Machine-learning estimates, not calculations

Calculations on the Ge_Al-Al_i complex in wurtzite AlN [P63mc] with ML-HSE06 (remark: shallow levels aren't counted) yield a charge transition level (0/-1) below the conduction band minimum of 0.28 eV.

Calculations on Hf on Si's site next to P on Si's site in beta-Si3N4 [P63/m] with ML-estimated HSE06 (remark: shallow levels aren't counted) yield a distance of the +1/-1 level below the conduction band of 2.15 eV.

With ML-HSE06, we obtain for Sc on the Zn sublattice paired with Cd occupying one Zn site at nearest-neighbour distance in sphalerite ZnTe (remark: shallow levels aren't counted) a transition level below conduction band (+1/-1) of 0.23 eV.

Calculations on the first-neighbour pair formed by interstitial H and a single Ni interstitial in silicon with surrogate HSE06 (remark: shallow levels aren't counted) yield a +1/-1 transition level relative to the CBM (downward) of 0.51 eV.

With surrogate HSE06, we obtain for Cd on B's site next to interstitial Na in zinc-blende BAs (remark: shallow levels aren't counted) a +1/0 thermodynamic level below the CBM of 1.79 eV.

With ML-HSE06, we obtain for the nearest-neighbour pair of the Y_Ca substitutional defect and the Ca vacancy in CaF2 [Fm-3m] (remark: shallow levels aren't counted) a ε(+1/0) measured down from the conduction band edge of 8.1 eV.

Calculations on the first-neighbour pair formed by substitutional Y on the Ce site and a single Zr atom replacing Ce in fluorite CeO2 with estimated HSE06 (remark: shallow levels aren't counted) yield a +1/0 level below the conduction band minimum of 2.7 eV.

With ML-predicted HSE06, we obtain for Mn at an interstitial site with interstitial O as its nearest neighbour in Hf0.5Zr0.5O2 in hafnia's polar orthorhombic form, with Hf and Zr in alternate (001) planes (remark: shallow levels aren't counted) a -2/-3 level below the conduction band minimum of 0.89 eV.

With ML-estimated HSE06, we obtain for In on C's site next to Mg on Si's site in 4H-SiC [P63mc] (remark: shallow levels aren't counted) a transition level below conduction band (+1/0) of 2.16 eV.

With estimated HSE06, we obtain for a single F atom replacing As in the first coordination shell of Br substituting for As in zinc-blende GaAs (remark: shallow levels aren't counted) a E_C − ε(+2/0) of 0.58 eV.

With ML-predicted HSE06, we obtain for the first-neighbour pair formed by the C-on-O substitution and As substituting for Al in α-Al2O3 (remark: shallow levels aren't counted) a transition level below conduction band (-1/-2) of 2.75 eV.

Calculations on B occupying one Hf site with one N atom in place of a host O atom as its nearest neighbour in ferroelectric orthorhombic HfO2 with ML-HSE06 (remark: shallow levels aren't counted) yield an energy of the -4/-8 transition below the conduction band bottom of 0 eV.

With estimated HSE06, we obtain for substitutional In on the Mo site immediately neighbouring Cu at an interstitial site in bulk 2H-MoS2 (remark: shallow levels aren't counted) a E_C − ε(0/-1) of 1.38 eV.

With ML-HSE06, we obtain for the Te_O substitutional defect and the V_Mg defect on neighbouring sites in MgO [Fm-3m] (remark: shallow levels aren't counted) a E_C − ε(+4/+3) of 6.04 eV.

Calculations on Nb at a site normally held by Ga in the first coordination shell of Mg on the Ga sublattice in monoclinic Ga2O3 with surrogate HSE06 (remark: shallow levels aren't counted) yield an energy of the 0/-1 transition below the conduction band bottom of 0.13 eV.